Machine-learning estimates, not calculations

ML-predicted r2SCAN+rVV10 run on AgMg(110)/PtSi(210) interface (remark: this method has passed no lab check, and failed one on pairs that react) finished: ideal work of separation = 2.14 J/m²
ML-predicted r2SCAN+rVV10 run on TiGe₂(010) with a Pd(111) overlayer finished: ideal work of separation = 3.6 J/m²
ML-predicted r2SCAN+rVV10 run on MgSe(100) with a Li₂O(111) overlayer finished: ideal work of separation = 0.47 J/m²
ML-predicted r2SCAN+rVV10 run on Fm-3m Ir(100) on P63mc BeO(10-10) (remark: this method failed a lab check: work of separation) finished: ideal work of separation = 1.47 J/m²
ML-predicted r2SCAN+rVV10 run on trigonal SiO₂(10-10) with a Fe(110) overlayer (remark: this method failed a lab check: work of separation) finished: ideal work of separation = 2.68 J/m²
ML-predicted r2SCAN+rVV10 run on Fm-3m Al(111) on R-3 Mo3Te4(01-12) finished: ideal work of separation = 0.68 J/m²
ML-predicted r2SCAN+rVV10 run on Fm-3m AgBr(100) on I4/mmm La2O2Te(103) finished: ideal work of separation = 0.84 J/m²
ML-predicted r2SCAN+rVV10 run on HoS(100) with a fcc Co(110) overlayer finished: ideal work of separation = 2.15 J/m²
ML-predicted r2SCAN+rVV10 run on CoGa(111) with a Cu₃Al(100) overlayer finished: ideal work of separation = 3.41 J/m²
ML-predicted r2SCAN+rVV10 run on BaWO₄(001) with a ZrW₂(100) overlayer (remark: this method failed a lab check: work of separation) finished: ideal work of separation = 1.82 J/m²
ML-predicted r2SCAN+rVV10 run on Fm-3m LaTe(100) on R-3m YOF(0001) (remark: this method failed a lab check: work of separation) finished: ideal work of separation = 0.52 J/m²
ML-predicted r2SCAN+rVV10 run on Pm-3n Nb3Au(100) on Im-3m W(110) finished: ideal work of separation = 5.11 J/m²
ML-predicted r2SCAN+rVV10 run on Al₃Sc(111)/NbSi₂(0001) interface (remark: this method has passed no lab check, and failed one on pairs that react) finished: ideal work of separation = 3.22 J/m²
ML-predicted r2SCAN+rVV10 run on PbTi₃O₇(001) with an AgCuS(001) overlayer finished: ideal work of separation = 0.94 J/m²
ML-predicted r2SCAN+rVV10 run on P63/mmc Re(0001) on P4/mmm TiAl(001) finished: ideal work of separation = 5.48 J/m²
ML-predicted r2SCAN+rVV10 run on In(101)/KCl(110) interface (remark: this method failed a lab check: a work of adhesion's change between two substrates) finished: ideal work of separation = 0.34 J/m²